Output of a DFT surrogate (not calculations)

| crystal | functional | predicted band gap Eg of In0.75Ga0.25P [eV] |
|---|---|---|
| In0.75Ga0.25P/InP on GaAs(001) | ML-HSE06 + spin-orbit coupling | 1.61 |